HgMg3Te4 [Pmn21], Hg vacancy, in the growth that favours it most
functional: ML-r²SCAN+rVV10 with HSE06 band edges
remark: further charges may be stable
defect formation energy at mid-gap: 1.51 eV

Cd3BeSe4 [#215], F at the Se position (F_Se), in the growth limit that most favours this defect
functional: ML-r²SCAN+rVV10 with HSE06 band edges
remark: further charges may be stable
defect formation energy at mid-gap: 1.66 eV

molybdenum dinitride (MoN2) [#187], Cl at the N position (Cl_N)
functional: an ML model of the study of a defect (r²SCAN, against HSE06's band edges)
remark: further charges may be stable
formation energy of the defect with the Fermi level at mid-gap, under growth conditions that favour it: 7.44 eV

ZnGeAsP [#9], P vacancy (V_P), in the growth limit that most favours this defect
functional: ML-r²SCAN with HSE06 band edges
remark: further charges may be stable
defect formation energy at mid-gap: 1.69 eV

Bi2La4O9 [#55], Br at the O position (Br_O)
functional: an ML model of the study of a defect (r²SCAN, against HSE06's band edges)
remark: further charges may be stable
formation energy of the defect with the Fermi level at mid-gap, under growth conditions that favour it: 1.56 eV

Bi2PdHfSe6 [#14], Sn at the Bi position (Sn_Bi)
functional: an ML model of the study of a defect (r²SCAN, against HSE06's band edges)
remark: further charges may be stable
formation energy of the defect with the Fermi level at mid-gap, under growth conditions that favour it: 0.46 eV

ordered Hf0.25Zr0.75O2 [#121], Sc interstitial defect (Sc_i)
functional: an ML model of the study of a defect (r²SCAN, against HSE06's band edges)
remark: further charges may be stable
formation energy of the defect with the Fermi level at mid-gap, under growth conditions that favour it: 0.01 eV

Ca2LaSbSe6 [#148], Y at the Ca position (Y_Ca), in the growth limit that most favours this defect
functional: ML-r²SCAN with HSE06 band edges
remark: further charges may be stable
defect formation energy at mid-gap: -0.02 eV

AgBSe2 [#122], Ag self-interstitial (Ag_i), in the growth limit that most favours this defect
functional: ML-r²SCAN with HSE06 band edges
remark: further charges may be stable
defect formation energy at mid-gap: 2.47 eV

V2RuPtAs2 [#122], O at the As position (O_As), in the growth limit that most favours this defect
functional: ML-r²SCAN with HSE06 band edges
remark: further charges may be stable
defect formation energy at mid-gap: 4.81 eV

silicon disulfide (SiS2) [#14], Mn at the Si position (Mn_Si), in the growth limit that most favours this defect
functional: ML-r²SCAN+rVV10 with HSE06 band edges
remark: further charges may be stable
defect formation energy at mid-gap: 1.08 eV

CsZn2(BO3)Cl2 [#155], Cl vacancy (V_Cl), in the growth limit that most favours this defect
functional: ML-r²SCAN with HSE06 band edges
remark: further charges may be stable
defect formation energy at mid-gap: 0.55 eV